Formula & Space group & Theory & Bulk modulus K [GPa] \\
\hline
Mg2AlCu2Au5 & P4/mmm & ML-DFT-r2SCAN & 123 \\